Estimates, from a fitted model

Cd3Ag3BiS6 (ML-estimated bandgap: 2.06 eV)